Wherever a method is named below, the value is a machine-learned estimate of what it would give, not a calculation or measurement. Some random noise has been added.

Based on surrogate DFT-r2SCAN, the work of separation (relaxed, with the impurity staying on whichever surface gives the lower energy) for the interface between NiAl(110) and WB(110) containing 5.4 N atoms per square nanometre (remark: not checked against measurements) is estimated at 2.0 J m⁻².
For the Bi(0001)/B-terminated ZrB<sub>2</sub>(0001) interface with 7.1 atoms/nm² of B (remark: not checked against measurements), the surrogate DFT-r2SCAN relaxed film-substrate work of separation is 0.2 J m⁻².
The relaxed separation work for the Ni(001)/bixbyite-structured In<sub>2</sub>O<sub>3</sub>(110) stack with 3/4 ML of Cr between the layers (remark: this method failed a lab check: a work of adhesion's change between two substrates), according to surrogate r2SCAN+rVV10, is 3.57 J m⁻².
Within the surrogate DFT-r2SCAN approximation, the work of separation (relaxed separated slabs minus the joined interface, per unit area, with the impurity on its preferred side) for the Ru(0001)-on-MoO<sub>3</sub>(100) interface carrying 8.7e14 N atoms per square centimetre (remark: not checked against measurements) takes the value 0.10 J m⁻².
What does surrogate r2SCAN+rVV10 give for the relaxed adhesion energy (work per area to split the interface, minimized over which surface keeps the impurity) of an interface holding 3.9 S atoms per square nanometre between Bi(0001) and VC(001) (remark: this method has passed no lab check, and failed one on pairs that react)? 0.4 J m⁻².
The short answer is that the surrogate r2SCAN+rVV10 relaxed work of adhesion for B-terminated Ta<sub>2</sub>B(001) coated with Nb(110), with O impurities at 7.5e14 cm⁻² at the boundary (remark: this method has passed no lab check, and failed one on pairs that react) is 2.89 J m⁻².
Modelling the Li(110)/TaN-terminated Ta<sub>2</sub>N(-12-11) interface after the addition of S at a dose of 3.9e14 cm^-2 (remark: this method has passed no lab check, and failed one on pairs that react) with surrogate r2SCAN+rVV10, one finds that the relaxed separation work is 1.8 J m⁻².
Next is Pd(001) bonded to CaO(001) with Al at 3.5 atoms per nm² in between (remark: not checked against measurements), where surrogate DFT-r2SCAN puts the interfacial work of separation at about 1.43 J m⁻².
The surrogate r2SCAN+rVV10 functional places the relaxed work of separation (impurity left on the energetically preferred surface) for the Au(001)/Hf-terminated SrHfO<sub>3</sub>(101) interface with 1.5 atoms/nm² of O (remark: this method failed a lab check: a work of adhesion's change between two substrates) at 1.5 J m⁻².
